A fitted model's guesses for possibly hypothetical materials:

ZrRu2 on GaN(000-1) / ML-DFT-r2SCAN / interface energy 0.5 J/m²